Calculated results with some random noise added

crystal, symmetry, system, method, remark, result
monoclinic HfO2, P21/c, F on O's site next to Si on Hf's site, approximate HSE06, -, "0/-1 level, VBM-referenced 4.46 eV"
4H-SiC, -, As_Si-S_C complex, approximate HSE06, -, energy of the +3/+2 transition above the valence band top 1.18 eV
wurtzite AlN, -, single Ga atom replacing Al with the N monovacancy as its nearest neighbour, approximate HSE06, -, transition level above valence band (0/-1) 4.81 eV
h-BN, P63/mmc, Al_B-N_B complex, approximate HSE06, some electrons of Al_B–N_B(-2) may be the host's own; the host may rearrange around Al_B–N_B(-2), "0/-2 level, VBM-referenced 4.87 eV"